ML-r2SCAN gives the (120) orthorhombic Gd2Sb2O(PO4)2 surface (space group Pca21) an ionization potential (IP) of 5.64 eV.